Estimates for ideal, clean interfaces

According to ML-r²SCAN+rVV10, NdPt2(111) grown on VRh3(111) has a work of separation W_sep of 3.82 J m-2.
At the ML-r²SCAN+rVV10 level, RbCaF3(100) grown on Te(10-10) shows a work of separation W_sep of 0.25 J m-2.
According to ML-r²SCAN+rVV10, TaMoN(001) grown on Hf5Ge3(10-10) has a work of separation W_sep of 3.28 J m-2.
According to ML-r²SCAN+rVV10, ThN(100) grown on Ti3AlC2(0001) has a work of separation W_sep of 2.33 J m-2.